Estimated by a model fitted to DFT

Formula; Symmetry; Case; Method; Result
cassiterite (stannic oxide); -; Si-Al pair (SiSn–AlSn); ML-HSE06; Eb (Al_Sn^{0} + Si_Sn^{1+} -> (Al_Sn–Si_Sn)^{1+}, energy cost of separating the pair) 0.61 eV
monoclinic IGZO; P2/m; Ge-Al pair (GeZn–AlZn), ordered alloy structure; ML-HSE06; Eb (neutral pair from neutral constituents, energy cost of separating the pair) -0.68 eV
monoclinic hafnia; P21/c; S-Fe pair (SO–FeHf); estimated HSE06; Eb (Fermi level at the conduction band minimum, energy cost of separating the pair) 0.82 eV
wurtzite aluminum nitride; P63mc; N-Be pair (N_i–Be_i); estimated HSE06; Eb (Be_i^{2+} + N_i^{0} -> (Be_i–N_i)^{2+}, energy cost of separating the pair) 1 eV
zinc-blende ZnSe; F-43m; Cd on Zn's site next to a vacancy of Se; ML-estimated HSE06; Eb (Cd_Zn^{0} + Va_Se^{0} -> (Cd_Zn–Va_Se)^{0}, energy cost of separating the pair) 0.72 eV
diamond cubic silicon; -; Cl-Au pair (Cl_i–Au_Si); estimated HSE06; Eb (Fermi level at the valence band maximum, energy cost of separating the pair) 0.67 eV
alpha-aluminum oxide; R-3c; Zr-Te pair (ZrAl–TeO); estimated HSE06; Eb (neutral pair from neutral constituents, energy cost of separating the pair) 0.56 eV
Cu2O; Pn-3m; Na on Cu's site next to W on Cu's site; ML-HSE06; Eb (Fermi level at the valence band maximum, energy cost of separating the pair) 0.19 eV
HfZrO4; Pc; Ta on Hf's site next to W on Hf's site, an ordered alloy; surrogate HSE06; Eb (Ta_Hf^{0} + W_Hf^{2-} -> (Ta_Hf–W_Hf)^{2-}, energy cost of separating the pair) 0.46 eV
wurtzite zinc(II) oxide; P63mc; In-As pair (InZn–AsZn); ML-predicted HSE06; Eb (As_Zn^{1+} + In_Zn^{1+} -> (As_Zn–In_Zn)^{2+}, energy cost of separating the pair) -0.33 eV
α-quartz germania; P3121; Cl-Be pair (Cl_i–Be_i); ML-HSE06; Eb (Be_i^{2+} + Cl_i^{1-} -> (Be_i–Cl_i)^{1+}, energy cost of separating the pair) 2.56 eV
sinoite (disilicon dinitride oxide); -; Be-Na pair (Be_i–Na_Si); ML-predicted HSE06; Eb (Na_Si^{3-} + Be_i^{2+} -> (Na_Si–Be_i)^{1-}, energy cost of separating the pair) 4.39 eV